# Estimates from a network trained on simulations for materials that may not exist (not first-principles results)

Cr(110)/fluorite-type ThO2(110) interface by ML-r²SCAN+rVV10 with HSE06 band edges -> electron barrier height 2.03 eV
monoclinic Rb2H2Te(112) surface (C2/c) by ML-r2SCAN -> ionization potential (IP) 3.99 eV
TiCd/amorphous Al2O3 by ML-r2SCAN (remark: a learned potential made the glass) -> unrelaxed work of separation 1.19 J/m^2
rhombohedral Ca3WO6 (R-3), hydrogen at an interstitial site by ML-HSE06 (remark: further charges may be stable) -> trap level E_t − E_v (+1/0) 3.79 eV
cubic Ni6MnO8 (Fm-3m) by ML-r²SCANh -> estimated VBM–CBM gap 3.17 eV
LiCrGeO4 (P4122), neutral O vacancy, O-rich by ML-r²SCAN+U -> formation energy 5.00 eV
InAs1−xPx (x = 0.4375)–ZnSe1−xTex (x = 0.3125) heterointerface, (001) orientation, at the in-plane lattice constant of GaSb by ML-HSE06 with spin–orbit coupling (remark: this method failed a lab check) -> valence band offset E_v(first layer) − E_v(second layer) 0.15 eV
Zn(0001)/wurtzite-type AlN(10−10) interface by ML-r²SCAN+rVV10 with HSE06 band edges -> electron barrier height 2.70 eV
orthorhombic Au3B (Pnma), B and Au on each other's sites, charge: 0 by ML-r2SCAN -> energy cost of swapping two nearby atoms 3.30 eV
Fm-3m Rh(100)/I-42m Cu2CdSiTe4(110) interface by ML-r²SCAN+rVV10 (remark: this method failed a lab check) -> work of separation W_sep 2.65 J/m^2
orthorhombic Na4Ni(P2O7)F2 (Imma) by ML-r²SCAN+U -> formation energy from the elements -2.52 eV atom⁻¹
rhombohedral Cr2VWO6 (R3) by ML-r²SCAN+U (remark: without LO-TO splitting) -> highest optical phonon frequency at Γ 686 cm⁻¹
rhombohedral ZnGaPTe (R3m) by ML-DD-r²SCANH with spin-orbit coupling -> estimated VBM–CBM gap 1.39 eV
two-layer HfTe2I2 slab by ML-r²SCAN+rVV10 (remark: this method failed a lab check) -> ideal work of separation 0.236 J/m^2
Dy2PbB (Ibam) by ML-r2SCAN -> ρ(300 K) 73 μΩ·cm
orthorhombic La9Nb4S10 (Cmmm) by ML-r2SCAN -> formation energy from the elements -1.88 eV atom⁻¹
orthorhombic MgZn2Se3 (Cmc21) by ML-r²SCAN, quasi-harmonic to first order -> mean linear thermal expansion coefficient at 300 K from r2SCAN 7.0 ppm/°C
tetragonal Sn (I41/amd), dilute Y solute by ML-r2SCAN -> enthalpy of solution from the pure element -1.18 eV
orthorhombic Rb2LiAsS3O (Ama2) by ML-r2SCAN -> electron effective mass m* 0.88 m_e
orthorhombic HfMnB4(021) surface (Cmmm) by ML-r2SCAN -> energy of nitrogen adsorption with the regularized-restored SCAN (r²SCAN) functional -1.54 eV
rhombohedral Cs8Pb7ZnO12(01-12) surface (R3), from the bulk band edges by ML-HSE06 -> ionization potential (IP) 3.56 eV
I-42d CuInS2(101)/Cmc21 Bi2SiO5(110) interface by ML-r²SCAN+rVV10 (remark: this method failed a lab check) -> work of separation W_sep 0.86 J/m^2
In0.125Al0.875As0.4375P0.5625–GaAs1−xSbx (x = 0.0625) heterointerface, (001) orientation, at the in-plane lattice constant of InP by ML-HSE06 with spin–orbit coupling (remark: this method failed a lab check) -> valence band offset E_v(first layer) − E_v(second layer) -0.69 eV
amorphous La53Al47 oxynitride with 44% N by ML-r²SCAN+rVV10 (remark: a learned potential made the glass) -> Young modulus 98 GPa
Cmcm SrSn(001)/P63/mmc La(0001) interface by ML-r²SCAN+rVV10 (remark: this method failed a lab check) -> work of separation W_sep 1.45 J/m^2
orthorhombic La2PdO4 (Cmce) by ML-r2SCAN -> total (electronic + ionic) dielectric constant 19.4
bilayer TiSbSe4 by ML-r²SCAN+rVV10 (remark: this method failed a lab check) -> ideal work of separation 0.321 J/m^2
cubic ordered Mg2.5Zn0.5N2 (F-43m) by ML-r2SCAN -> clamped-ion dielectric permittivity ε(∞) 5.42
monoclinic Sr7SnAuO10 (C2/m) by ML-r2SCAN -> mean κ_lat at 300 K with no phonon–isotope scattering (r2SCAN phonon BTE) 2.67 W/m·K
Sc2ZrSO8 (Cmmm), (100) surface, from the bulk band edges by ML-HSE06 -> ionization potential (IP) 7.92 eV
tetragonal ordered Cs0.5K0.5MgAs (P4mm) by ML-r²SCAN+rVV10 -> formation energy from the elements -0.84 eV atom⁻¹